junction between β-Ga2O3 and β-Al1.25In0.5Ga0.25O3 on β-AlGaO3(001) by an ML model of a dielectric-dependent hybrid + SOC (remark: this method failed a lab check) → valence band offset of β-Ga2O3 with respect to β-Al1.25In0.5Ga0.25O3 0.00 eV
junction between K0.5Ag0.5TaO3 and PbTiO3 on PbTiO3(001) by an ML model of a dielectric-dependent hybrid + SOC (remark: this method failed a lab check) → valence band offset of K0.5Ag0.5TaO3 with respect to PbTiO3 -0.88 eV